formula, symmetry, method, remark, result
"amorphous barium silicon phosphorus oxide (Si/(Ba+Si+P) = 0.38, P/(Ba+Si+P) = 0.16)", -, ML-r2SCAN with HSE06's shift, a learned potential made the glass; this method failed a lab check, predicted Tauc gap energy ET 6.13 eV
Sn2LuCaBaSe (001) surface, "Pmmn, orthorhombic", ML-r2SCAN+rVV10, -, E_vac − EF 1.54 eV
"TaMoN in contact with Si (110), with P segregation", -, ML-r²SCAN, -, specific interface energy γi 0.31 J/m^2
a-Hf-Zr-Ti-O (cation ratio Hf:Zr:Ti = 62:22:16), -, ML-r²SCAN, a learned potential made the glass, static relative permittivity 21.5
LaSbGe28P4, F-43m, ML-HSE06, -, predicted energy gap 0.54 eV
Sn3Mn3Gd2Te3O23, "P21/c, monoclinic", ML-r2SCAN+rVV10, -, K0 153 GPa
"amorphous silicon aluminum magnesium oxide (Al/(Si+Al+Mg) = 0.2, Mg/(Si+Al+Mg) = 0.19)", -, ML-r²SCAN, a learned potential made the glass, per-atom formation energy -2.96 eV/atom
Re(0001) on BaO(001) (rock salt structure), -, ML-r2SCAN+rVV10 with HSE06 band edges, -, Ec − EF at the interface 0.95 eV